ZnF2(110) covered by AgMg(110) was studied in ML-r2SCAN+rVV10 with HSE06 band edges, where its φBn equals 0.78 eV. BeAl2O4(101) covered by Ni(111) was studied in ML-r2SCAN+rVV10 with HSE06 band edges, where its φBn equals 4.72 eV. ZnF2(110) covered by NiAl(110) was studied in ML-r2SCAN+rVV10 with HSE06 band edges, where its φBn equals 1.21 eV. Within ML-r2SCAN+rVV10 with HSE06 band edges, Ta2O5(110) covered by Be(0001) is found to have a φBn of 1.60 eV. Within ML-r2SCAN+rVV10 with HSE06 band edges, Li2SiO3(100) covered by Bi(0001) is found to have a φBn of 4.10 eV. AlF3(11−20) covered by Cu(001) was studied in ML-r2SCAN+rVV10 with HSE06 band edges, where its φBn equals 1.65 eV. Sn-terminated CaSnO3(010) covered by Ga(010) was studied in ML-r2SCAN+rVV10 with HSE06 band edges, where its φBn equals 1.04 eV. Within ML-r2SCAN+rVV10 with HSE06 band edges, ZnO(11−20) covered by Ni(001) is found to have a φBn of 0.16 eV. Al(111) on ZrO2(101) (tetragonal zirconia structure) was studied in ML-r2SCAN+rVV10 with HSE06 band edges, where its φBn equals 1.24 eV. Within ML-r2SCAN+rVV10 with HSE06 band edges, CaWO4(001) covered by Ag(001) is found to have a φBn of 0.98 eV. NaTaO3(001) covered by Fe(110) was studied in ML-r2SCAN+rVV10 with HSE06 band edges, where its φBn equals 0.15 eV. LaGaO3(010) covered by Pt(001) was studied in ML-r2SCAN+rVV10 with HSE06 band edges, where its φBn equals 3.30 eV. CuPd(110) on BeAl2O4(100) (olivine structure) was studied in ML-r2SCAN+rVV10 with HSE06 band edges, where its φBn equals 5.52 eV. Within ML-r2SCAN+rVV10 with HSE06 band edges, La2O3(0001) covered by W(110) is found to have a φBn of 1.45 eV. Within ML-r2SCAN+rVV10 with HSE06 band edges, LiF(110) covered by Au(001) is found to have a φBn of 6.49 eV. Within ML-r2SCAN+rVV10 with HSE06 band edges, Hf-terminated SrHfO3(101) covered by TiN(001) is found to have a φBn of 1.62 eV. Within ML-r2SCAN+rVV10 with HSE06 band edges, KCl(001) covered by CuAu(101) is found to have a φBn of 3.15 eV. Within ML-r2SCAN+rVV10 with HSE06 band edges, Y2Si2O7(111) covered by Sc(0001) is found to have a φBn of 1.44 eV. Within ML-r2SCAN+rVV10 with HSE06 band edges, InTaO4(−111) covered by Sb(0001) is found to have a φBn of 2.08 eV. Within ML-r2SCAN+rVV10 with HSE06 band edges, Ta2O5(111) covered by CuAu(101) is found to have a φBn of 1.25 eV. Nb2O5(110) covered by Ag(001) was studied in ML-r2SCAN+rVV10 with HSE06 band edges, where its φBn equals 1.12 eV. NaCl(001) covered by Tl(0001) was studied in ML-r2SCAN+rVV10 with HSE06 band edges, where its φBn equals 2.48 eV. Within ML-r2SCAN+rVV10 with HSE06 band edges, Si-terminated La2SiO5(010) covered by Cd(0001) is found to have a φBn of 2.10 eV. Within ML-r2SCAN+rVV10 with HSE06 band edges, SnO2-terminated BaSnO3(001) covered by CuZn(110) is found to have a φBn of -0.03 eV.